Surrogate-model predictions

When a film of SiC₂N₄ (111) (Pn-3m) on PbBr₂ (001) (Pnma) is calculated with ML-r²SCAN+rVV10, the ideal work of separation is 0.7 J/m^2. We ran ML-r²SCAN+rVV10 on a film of Na (110) (Im-3m) on NbGe₂ (10-10) (P6₂22) and found that its ideal work of separation is 1.33 J/m^2. When Ce (111) bonded to TiO2-terminated SrTiO₃ (001) is calculated with ML-r²SCAN+rVV10 (remark: this method failed a lab check: a work of adhesion's change between two substrates), the ideal work of separation is 2.39 J/m^2. When a film of YB₆ (110) (Pm-3m) on LuPd (110) (Pm-3m) is calculated with ML-r²SCAN+rVV10, the ideal work of separation is 2.82 J/m^2.